Estimates, from a fitted model

# ML-estimated band gap [eV]; ML-estimated volume per atom [Å^3]; ML-estimated formation energy [eV/atom]; ML-estimated highest Γ-point phonon frequency [cm⁻¹]
InCuSe0.2S1.8 = 1.4 21.4 -0.60 330
Hf2BiCl11 = 3.7 28.6 -1.71 380
MoSe0.05S1.95 = 1.9 17.76 -0.98 470
DyCu3Tl2S4 = 1.4 20.7 -0.80 330
P4/nmm BaTiN2 = 1.6 16.11 -1.48 790
Sc2AlCrO6 = 3.6 9.98 -3.39 740
R3m HgIn4Sb4Se = 0.12 33.0 -0.19 200
Al0.42In0.58P = 2.3 23.1 -0.51 430
SnO0.45Se0.35S0.2 = 1.1 22.9 -0.88 490
Ba0.75Sr0.25LaCuBO5 = 2.1 12.74 -2.78 1200
SI = 2.3 34.6 0.05 400
BaIn2(N2O7)2 = 4.0 13.69 -0.96 1400
Sr2NiI2O2 = 2.4 23.0 -2.10 550
Sr3CuSnO6 = 2.1 13.96 -2.45 650
ReBr4N = 1.8 29.2 -0.25 900
Gd2Ag3Te3As3Se6 = 0.9 25.5 -0.65 250